Surrogate-model predictions for known or invented materials (not first-principles results).

At the ML-r²SCAN+rVV10 level, a (110) slab of LaNi2Au3Sb4 (space group Pm, no. 6) shows a work function of 4.40 eV.